ML-r²SCAN predicts that Ag6InGa8 [R-3] has a longitudinal sound speed of 3.47 km/s.

ML-r²SCAN gives cubic Ag₄Li₁₅ [#220] a longitudinal sound speed of 3.81 km/s.

ML-r²SCAN gives MgGa3Al [I4mm] a longitudinal sound speed of 4.31 km/s.

ML-r²SCAN gives tetragonal CoFeGe₂MgY [#115] a longitudinal sound speed of 5.26 km/s.